Learned estimates of DFT results for materials that may not exist (not calculations):

Formula; Space group; System; Theory; Remark; (+/0) donor level above the valence band [eV]
Bi1 O4 Ta1; C2/m; O interstitial; ML-r²SCAN with HSE06 band edges; further charges may be stable; 0.93
KHf2SbSe6; P-31m; interstitial Ni; ML-r²SCAN+rVV10 with HSE06 band edges; further charges may be stable; 0.76
Ba1 Ge7 N10; Pc; missing N atom; ML-r²SCAN with HSE06 band edges; further charges may be stable; 2.35
Ba1 Ge2 O5; Cmce; substitutional N on the O site; ML-r²SCAN with HSE06 band edges; further charges may be stable; 0.93